monoclinic AlCdLiTe3 (space group Cm), at 300 K
functional: ML-r2SCAN+rVV10
lattice thermal conductivity in 100 nm grains: 2.14 W/(m K)

La3Tl2Ag2Te3Pd5 (space group P-6m2)
functional: ML-r2SCAN
interband ε2 (0.75 eV): 18.8